Predictions of a model fitted to DFT for known or invented materials (not calculations)

According to ML-HSE06+SOC, the junction between GaSb and In<sub>0.6875</sub>Al<sub>0.25</sub>Ga<sub>0.0625</sub>P<sub>0.375</sub>Sb<sub>0.625</sub> (substrate: InP(110)) has an estimated band gap of In<sub>0.6875</sub>Al<sub>0.25</sub>Ga<sub>0.0625</sub>P<sub>0.375</sub>Sb<sub>0.625</sub> of 0.70 eV.

According to ML-HSE06+SOC, In0.25Ga0.75As/Hg0.625Mg0.375Se on Ge(110) has an estimated band gap of Hg<sub>0.625</sub>Mg<sub>0.375</sub>Se of 0.93 eV.

According to ML-HSE06+SOC, the junction between In<sub>0.5625</sub>Ga<sub>0.4375</sub>As and In<sub>0.3125</sub>Al<sub>0.375</sub>Ga<sub>0.3125</sub>Sb (substrate: In<sub>0.75</sub>Al<sub>0.25</sub>As(001)) has an estimated band gap of In<sub>0.3125</sub>Al<sub>0.375</sub>Ga<sub>0.3125</sub>Sb of 0.81 eV.

According to ML-HSE06+SOC, the junction between Hg<sub>0.3125</sub>Mg<sub>0.6875</sub>Se<sub>0.75</sub>Te<sub>0.25</sub> and MgSe (substrate: InAs(001)) has an estimated band gap of MgSe of 3.31 eV.

According to ML-HSE06+SOC, the junction between AlAs<sub>0.3125</sub>Sb<sub>0.6875</sub> and Al<sub>0.75</sub>Ga<sub>0.25</sub>P (substrate: GaP(110)) has an estimated band gap of Al<sub>0.75</sub>Ga<sub>0.25</sub>P of 2.18 eV.

According to ML-HSE06+SOC, the junction between Zn<sub>0.1875</sub>Cd<sub>0.125</sub>Mg<sub>0.6875</sub>S and Zn<sub>0.1875</sub>Mg<sub>0.8125</sub>S<sub>0.5625</sub>Se<sub>0.4375</sub> (substrate: MgS(001)) has an estimated band gap of Zn<sub>0.1875</sub>Mg<sub>0.8125</sub>S<sub>0.5625</sub>Se<sub>0.4375</sub> of 3.60 eV.

According to ML-HSE06+SOC, Si0.09375Ge0.90625/Si0.65625Ge0.34375 on Si0.5Ge0.5(110) has an estimated band gap of Si<sub>0.65625</sub>Ge<sub>0.34375</sub> of 1.00 eV.

At the ML-HSE06+SOC level, the junction between Al<sub>0.375</sub>Ga<sub>0.625</sub>Sb and In<sub>0.1875</sub>Al<sub>0.8125</sub>As<sub>0.5</sub>Sb<sub>0.5</sub> (substrate: InP(001)) shows an estimated band gap of In<sub>0.1875</sub>Al<sub>0.8125</sub>As<sub>0.5</sub>Sb<sub>0.5</sub> of 1.50 eV.

According to ML-HSE06+SOC, the junction between ZnS<sub>0.5625</sub>Se<sub>0.4375</sub> and In<sub>0.8125</sub>Ga<sub>0.1875</sub>As (substrate: GaSb(110)) has an estimated band gap of In<sub>0.8125</sub>Ga<sub>0.1875</sub>As of 0.260 eV.

According to ML-HSE06+SOC, the junction between Ge<sub>0.90625</sub>Sn<sub>0.09375</sub> and Si<sub>0.375</sub>Ge<sub>0.625</sub> (substrate: GaAs(110)) has an estimated band gap of Si<sub>0.375</sub>Ge<sub>0.625</sub> of 0.92 eV.

According to ML-HSE06+SOC, the junction between GaAs and In<sub>0.1875</sub>Ga<sub>0.8125</sub>As<sub>0.5625</sub>P<sub>0.4375</sub> (substrate: Al<sub>0.3125</sub>Ga<sub>0.6875</sub>As(001)) has an estimated band gap of In<sub>0.1875</sub>Ga<sub>0.8125</sub>As<sub>0.5625</sub>P<sub>0.4375</sub> of 1.52 eV.

According to ML-HSE06+SOC, the junction between GaAs<sub>0.875</sub>P<sub>0.125</sub> and In<sub>0.125</sub>Al<sub>0.875</sub>P<sub>0.875</sub>Sb<sub>0.125</sub> (substrate: Ge(001)) has an estimated band gap of In<sub>0.125</sub>Al<sub>0.875</sub>P<sub>0.875</sub>Sb<sub>0.125</sub> of 1.63 eV.

At the ML-HSE06+SOC level, the junction between GaAs and In<sub>0.125</sub>Ga<sub>0.875</sub>As<sub>0.75</sub>P<sub>0.25</sub> (substrate: GaAs(001)) shows an estimated band gap of In<sub>0.125</sub>Ga<sub>0.875</sub>As<sub>0.75</sub>P<sub>0.25</sub> of 1.37 eV.

At the ML-HSE06+SOC level, the junction between In<sub>0.75</sub>Al<sub>0.25</sub>As and AlAs<sub>0.625</sub>Sb<sub>0.375</sub> (substrate: In<sub>0.375</sub>Al<sub>0.625</sub>As(001)) shows an estimated band gap of AlAs<sub>0.625</sub>Sb<sub>0.375</sub> of 1.53 eV.

According to ML-HSE06+SOC, GaAs0.125P0.875/Al0.5Ga0.5P on Al0.4375Ga0.5625P(001) has an estimated band gap of Al<sub>0.5</sub>Ga<sub>0.5</sub>P of 2.23 eV.

At the ML-HSE06+SOC level, In0.5Al0.5As0.5Sb0.5/In0.375Al0.625As0.5625Sb0.4375 on GaSb(001) shows an estimated band gap of In<sub>0.375</sub>Al<sub>0.625</sub>As<sub>0.5625</sub>Sb<sub>0.4375</sub> of 1.15 eV.

According to ML-HSE06+SOC, the junction between In<sub>0.5</sub>Ga<sub>0.5</sub>As<sub>0.4375</sub>P<sub>0.5625</sub> and In<sub>0.25</sub>Ga<sub>0.75</sub>P (substrate: GaAs<sub>0.0625</sub>P<sub>0.9375</sub>(001)) has an estimated band gap of In<sub>0.25</sub>Ga<sub>0.75</sub>P of 2.04 eV.

At the ML-HSE06+SOC level, In0.5Al0.5P/In0.25Al0.75As0.625Sb0.375 on GaAs0.5Sb0.5(001) shows an estimated band gap of In<sub>0.25</sub>Al<sub>0.75</sub>As<sub>0.625</sub>Sb<sub>0.375</sub> of 1.51 eV.

At the ML-HSE06+SOC level, Al0.3125Ga0.6875As0.5P0.5/Al0.875Ga0.125As on GaSb(001) shows an estimated band gap of Al<sub>0.875</sub>Ga<sub>0.125</sub>As of 0.99 eV.

According to ML-HSE06+SOC, the junction between Al<sub>0.625</sub>Ga<sub>0.375</sub>Sb and In<sub>0.6875</sub>Al<sub>0.3125</sub>As<sub>0.9375</sub>Sb<sub>0.0625</sub> (substrate: GaSb(001)) has an estimated band gap of In<sub>0.6875</sub>Al<sub>0.3125</sub>As<sub>0.9375</sub>Sb<sub>0.0625</sub> of 0.619 eV.

According to ML-HSE06+SOC, the junction between Al<sub>0.875</sub>Ga<sub>0.125</sub>As<sub>0.5</sub>Sb<sub>0.5</sub> and In<sub>0.75</sub>Al<sub>0.25</sub>As (substrate: In<sub>0.375</sub>Al<sub>0.625</sub>As(001)) has an estimated band gap of In<sub>0.75</sub>Al<sub>0.25</sub>As of 0.91 eV.

According to ML-HSE06+SOC, the junction between Si<sub>0.96875</sub>Sn<sub>0.03125</sub> and Si<sub>0.21875</sub>Ge<sub>0.6875</sub>Sn<sub>0.09375</sub> (substrate: Zn<sub>0.0625</sub>Cd<sub>0.9375</sub>S(110)) has an estimated band gap of Si<sub>0.21875</sub>Ge<sub>0.6875</sub>Sn<sub>0.09375</sub> of 0.419 eV.

According to ML-HSE06+SOC, the junction between MgS<sub>0.25</sub>Te<sub>0.75</sub> and MgTe (substrate: CdSe<sub>0.5</sub>Te<sub>0.5</sub>(001)) has an estimated band gap of MgTe of 3.00 eV.

At the ML-HSE06+SOC level, Ge/Al0.1875Ga0.8125As on GaAs(001) shows an estimated band gap of Al<sub>0.1875</sub>Ga<sub>0.8125</sub>As of 1.51 eV.